Approximate values from a learned model for real and hypothetical materials (not calculations):

ML-DFT (r2SCAN) gives Na<sub>2</sub>UTeO<sub>7</sub> (Ama2, no. 40) a largest shear d of 6.0 pC/N.

ML-r²SCAN and HSE06 gives AlAsS (P2<sub>1</sub>3, no. 198) a largest shear d of 2.12 pC/N.

ML-PBEsol+U gives SmHgSnS4 (Ama2) a largest shear d of 16.2 pC/N.

ML-DFT (r2SCAN) predicts that RbBe<sub>4</sub>SbO<sub>7</sub> (P6<sub>3</sub>mc, no. 186) has a largest shear d of 0.63 pC/N.

ML-r²SCAN+rVV10 and r²SCAN predicts that Na3AsS3 (P213) has a largest shear d of 4.6 pC/N.

ML-DFT (r2SCAN) predicts that MgZnSe<sub>2</sub> (P-4m2, no. 115) has a largest shear d of 5.2 pC/N.

ML-DFT (r2SCAN) gives ZnSnAsP (I212121) a largest shear d of 1.16 pC/N.

ML-DFT (r2SCAN) gives SrMg<sub>3</sub>(CO<sub>3</sub>)<sub>4</sub> (R32, no. 155) a largest shear d of 14.8 pC/N.

ML-DFT (r2SCAN) predicts that Ca3C3Se (P-6m2) has a largest shear d of 34 pC/N.

ML-DFT (r2SCAN) gives ZnCaO<sub>2</sub> (I-42d, no. 122) a largest shear d of 78 pC/N.

ML-DFT (r2SCAN) predicts that Sn3O3N2 (Cmc21) has a largest shear d of 6.1 pC/N.

ML-DFT (r2SCAN) gives PtSiAsP (P21) a largest shear d of 2.83 pC/N.